Estimates, from a fitted model

Columns: ML-estimated forbidden gap [eV]; ML-estimated Young's modulus [GPa]; ML-estimated melting temperature [kelvins]
Ag2 Al2 Bi2 Cl8 Se3 | 1.99 24.7 686
CaZn1.88Be0.12Sb2 | 0.31 50 1194
Mo0.92Ta0.08Se2 | 1.43 80 1518
tetragonal Ba0.8Sr0.2BeH4O4 (space group I41/acd) | 5.91 58 920
Ag1 Ga3 K2 Se6 | 1.94 35.8 1040
PbIn6Se0.25Te9.75 | 0.91 32.6 935
Ba1 Nb2 O11 V2 | 2.09 94 1617
O9 P2 Se2 | 4.88 81 779